All values below are estimates from a machine-learned model of what the named method would give, not calculations or measurements. Some random noise has been added.

What does estimated DFT-HSE06 give for the pair binding energy (neutral charge states, negative if unbound) of carbon occupying one W site and a single chromium adatom in adjacent positions in the 1L-WS2 lattice? about 5.8 eV.
The estimated DFT-r2SCAN value of the segregation energy (energy change on moving the dopant from inside the semiconductor to its most stable interface site) for beryllium substituting for Si at the junction of AuCu3 (relaxed from COD 9013496) and Si (100) (remark: an idealized interface) is -1.76 eV.
As for the Ti_i defect located at the Ge (110)/Ir2Si boundary (remark: an idealized interface), the interfacial segregation energy with estimated DFT-r2SCAN comes out at -2.97 eV.
Modelling the complex formed by bismuth at a substitutional site and chlorine at a substitutional site in diamond cubic silicon with estimated DFT-HSE06, one finds that the binding energy Eb for neutral defects (positive if bound) is 1.50 eV.
For LaScO3 (100) coated with Cr (110), with carbon at a dose of 8.7e14 cm^-2 at the boundary (remark: not checked against measurements), estimated DFT-r2SCAN gives the relaxed work of separation as about 1.0 J/m2.
Note on Y on Ge's site next to interstitial N in diamond-cubic Ge (Fd-3m): pairing energy (neutral pair from neutral constituents, energy released on pairing) with estimated DFT-HSE06 is 1.9 eV.
Applied to the Au (111)/ReO3 (110) stack with 0.91 ML of silicon between the layers (remark: this method has passed no lab check, and failed one on pairs that react), estimated r2SCAN+rVV10 gives the relaxed interfacial work of separation as 1.5 J/m2.
We consider an interface between Nb3Rh and Si (110) containing aluminum occupying one Si site (remark: an idealized interface), for which the estimated DFT-r2SCAN solute segregation energy (energy with the dopant at its preferred interface site less that with it in the semiconductor) is -0.88 eV.
The estimated DFT-r2SCAN relaxed separation work for VB (101) covered first with hydrogen at 1/3 monolayer coverage and then with Al (111) (remark: not checked against measurements) is 2.0 J/m2.
